ML-vdW-DF3-opt2 gives Sr2ZnSiS5 in P4/nmm a heat of formation of -1.44 eV/atom.

ML-r2SCAN meta-GGA gives Mg2ZrO4 in P-4m2 a heat of formation of -3.21 eV/atom.